# A fitted model's guesses for real and hypothetical materials (not calculations)

With ML-r²SCAN+rVV10, we obtain for Sr6Se5S3 (P42/mbc, tetragonal) a universal anisotropy factor A_U of 0.4. Calculations on IrSr2Si (P63/mmc, hexagonal) with ML-r²SCAN+rVV10 yield a universal anisotropy factor A_U of 6. Calculations on CuYbAs (Pnma) with ML-DFT (r2SCAN) yield a universal anisotropy factor A_U of 0.25. Calculations on IrPd2S6 (C2/m, monoclinic) with ML-r²SCAN+rVV10 yield a universal anisotropy factor A_U of 6. Calculations on Pd3Mo2Ta12Ca6 (P4/mmm, tetragonal) with ML-DFT (r2SCAN) yield a universal anisotropy factor A_U of 0.7. With ML-r²SCAN+rVV10, we obtain for Bi3TiLa2 (P-3m1, trigonal) a universal anisotropy factor A_U of 1.8. Calculations on Ir4Ti3Zr (P4/mmm, tetragonal) with ML-DFT (r2SCAN) yield a universal anisotropy factor A_U of 0.22. Calculations on InIrCa4 (F-43m, cubic) with ML-DFT (r2SCAN) yield a universal anisotropy factor A_U of 0.16. With ML-DFT (r2SCAN), we obtain for Co2ZnAg3Se6 (C2/m, monoclinic) a universal anisotropy factor A_U of 1.1. With ML-r²SCAN+rVV10, we obtain for BiGaInSb (R3m, rhombohedral) a universal anisotropy factor A_U of 0.8. With ML-DFT (r2SCAN), we obtain for Os3RuSi4 (Im-3m, cubic) a universal anisotropy factor A_U of 0.5. Calculations on AlCuIrBa (R3m, rhombohedral) with ML-DFT (r2SCAN) yield a universal anisotropy factor A_U of 2.4.